Si0.40625Ge0.59375/Si0.75Ge0.25 on Ge(001)
functional: ML-HSE06 + SOC
remark: this method failed a lab check
CBO (second layer relative to the first layer): -0.33 eV